Learned estimates of DFT results (not calculations).

ML-r²SCAN run on amorphous SrO-doped Al2O3 (7.7 mol% SrO) (remark: a learned potential made the glass) finished: static dielectric constant ε_0 = 8.7
ML-r²SCAN run on amorphous B38Ti23Mo23Si16 oxide (remark: a learned potential made the glass) finished: static dielectric constant ε_0 = 8.2
ML-r²SCAN run on amorphous In2O3-HfO2-ZnO-SnO2 (27.6 mol% HfO2, 22.1 mol% ZnO and 12.4 mol% SnO2, balance In2O3) (remark: a learned potential made the glass) finished: static dielectric constant ε_0 = 16.7
ML-r²SCAN run on amorphous P0.73Si0.27OxNy (N/(N+O) = 0.11) (remark: a learned potential made the glass) finished: static dielectric constant ε_0 = 4.75
ML-r²SCAN run on amorphous HfO2-Al2O3-La2O3-SiO2 (20.1 mol% Al2O3, 14.1 mol% La2O3 and 10.7 mol% SiO2, balance HfO2) (remark: a learned potential made the glass) finished: static dielectric constant ε_0 = 15.9
ML-r²SCAN run on amorphous Ge47As7Te25Se21 (remark: a learned potential made the glass) finished: static dielectric constant ε_0 = 24.7
ML-r²SCAN run on amorphous Hf58Ca42 oxide (remark: a learned potential made the glass) finished: static dielectric constant ε_0 = 16.2
ML-r²SCAN run on amorphous S33Bi26Se21As20 (remark: a learned potential made the glass) finished: static dielectric constant ε_0 = 19.7
ML-r²SCAN run on amorphous In2O3-WO3-ZnO (33.1 mol% ZnO and 32.5 mol% In2O3, balance WO3) (remark: a learned potential made the glass) finished: static dielectric constant ε_0 = 15.6
ML-r²SCAN run on amorphous Ta2O5-doped TiO2 (7 mol% Ta2O5) (remark: a learned potential made the glass) finished: static dielectric constant ε_0 = 30.2
ML-r²SCAN run on amorphous Se73Ge16Sb11 (remark: a learned potential made the glass) finished: static dielectric constant ε_0 = 11.2
ML-r²SCAN run on amorphous Ge52Sb16Se32 (remark: a learned potential made the glass) finished: static dielectric constant ε_0 = 24.6